crystal & symmetry & system & method & result \\
\hline
titanium vanadium sulfide (Ti2V9S16) & P-1 & (-112) slab & an ML model of the study of adsorption in HSE06+D4 (starting from r2SCAN's structures) & CO adsorption energy (HSE06+D4) -1.04 eV \\
Y3TaCuAuTe6 & P1 & - & ML-HSE06 & estimated VBM–CBM gap 0.41 eV \\